| Crystal | Space group | Theory | Result |
|---|---|---|---|
| VNi5 | Cmmm | ML-r²SCAN, quasi-harmonic to first order | αV/3 at 300 K (r2SCAN) 10 ppm/K |
| Mg-Au-Al compound Mg₄Au₅Al | P4/mmm | ML-r²SCAN, quasi-harmonic to first order | αV/3 at 300 K (r2SCAN) 18 ppm/K |
| In4SiO8 | C2/m | ML-r²SCAN, quasi-harmonic to first order | αV/3 at 300 K (r2SCAN) 6 ppm/K |
| Sc-Zn compound ScZn₁₂ | I4/mmm | ML-r²SCAN, quasi-harmonic to first order | αV/3 at 300 K (r2SCAN) 19 ppm/K |
| MgNi2Ge | Pnma | ML-r²SCAN, quasi-harmonic to first order | αV/3 at 300 K (r2SCAN) 14 ppm/K |
| Cu2 Ga3 K2 O8 Tm1 | R3̄m | ML-r²SCAN, quasi-harmonic to first order | αV/3 at 300 K (r2SCAN) 9 ppm/K |
| yttrium tantalum oxide YTa₃O₉ | R3̄c | ML-r²SCAN+U | αV/3 at 300 K 3 ppm/K |
| Y-Zn compound Y₅Zn₄ | R3̄m | ML-r²SCAN, quasi-harmonic to first order | αV/3 at 300 K (r2SCAN) 13 ppm/K |
| LaN2 | I4/mmm | ML-r2SCAN meta-GGA | αV/3 at 300 K 13 ppm/K |
| LuAG (lutetium aluminum garnet) | - | ML-r2SCAN meta-GGA | αV/3 at 300 K 7 ppm/K |
| Sr3HfO5 | P-1 | ML-r²SCAN, quasi-harmonic to first order | αV/3 at 300 K (r2SCAN) 10 ppm/K |
| Gd-Pd compound GdPd | Pm3̄m | ML-r2SCAN meta-GGA | αV/3 at 300 K 13 ppm/K |
| molybdenum aluminum sulfide Mo₂Al₂S | P6₃/mmc | ML-r2SCAN meta-GGA | αV/3 at 300 K 9 ppm/K |
| Cr1 N1 S2 Ti1 | Cc | ML-r²SCAN, quasi-harmonic to first order | αV/3 at 300 K (r2SCAN) 8 ppm/K |
| titanium rhenium nitride TiRe₈N | Pmn2₁ | ML-r²SCAN, quasi-harmonic to first order | αV/3 at 300 K (r2SCAN) 5 ppm/K |
| MgCoRuO6 | P-31c | ML-r²SCAN+U | αV/3 at 300 K 9 ppm/K |
| As7 La35 P5 Sb22 | Pm3̄m | ML-r²SCAN, quasi-harmonic to first order | αV/3 at 300 K (r2SCAN) 10 ppm/K |
| cesium silver gold arsenide Cs₄AgAuAs₂ | C2/m | ML-r²SCAN, quasi-harmonic to first order | αV/3 at 300 K (r2SCAN) 26 ppm/K |
| ZnAl2S4 | I-4 | ML-r²SCAN, quasi-harmonic to first order | αV/3 at 300 K (r2SCAN) 7 ppm/K |
| niobium boride Nb₃B₄ | Immm | ML-r2SCAN meta-GGA | αV/3 at 300 K 5 ppm/K |
| Zr-Ga-Bi compound Zr₅GaBi | C2/m | ML-r²SCAN+rVV10, quasi-harmonic to first order | αV/3 at 300 K (r2SCAN) 8 ppm/K |
| BAsO4 | Cc | ML-r2SCAN meta-GGA | αV/3 at 300 K 7 ppm/K |
| lithium strontium zirconium nitride Li₄Sr₃Zr₂N₆ | C2/m | ML-r²SCAN, quasi-harmonic to first order | αV/3 at 300 K (r2SCAN) 13 ppm/K |
| C16H14INO | P63 | ML-r2SCAN meta-GGA | αV/3 at 300 K 22 ppm/K |
| Sr-Nb-Ga compound Sr₂Nb₅Ga₃ | P4mm | ML-r²SCAN, quasi-harmonic to first order | αV/3 at 300 K (r2SCAN) 10 ppm/K |
| GaF₃ (gallium trifluoride) | Cmcm | ML-r2SCAN meta-GGA | αV/3 at 300 K 16 ppm/K |
| Mn-Ag-Bi compound Mn₉Ag₂Bi | Ibam | ML-r2SCAN meta-GGA | αV/3 at 300 K 17 ppm/K |
| ordered Si₀.₅Sn₀.₅Pd | R3̄m | ML-r²SCAN, quasi-harmonic to first order | αV/3 at 300 K (r2SCAN) 14 ppm/K |
| ordered HgSe₀.₅S₀.₅ | P2₁/m | ML-r²SCAN+rVV10 | αV/3 at 300 K 10 ppm/K |
| ordered LiTa₀.₅Nb₀.₅O₂ | Cm | ML-r²SCAN+rVV10, quasi-harmonic to first order | αV/3 at 300 K (r2SCAN) 10 ppm/K |
| gadolinium carbide GdC₁₂ | Fm3̄m | ML-r²SCAN, quasi-harmonic to first order | αV/3 at 300 K (r2SCAN) 3 ppm/K |
| AuGe2 | Pbca | ML-r2SCAN meta-GGA | αV/3 at 300 K 12 ppm/K |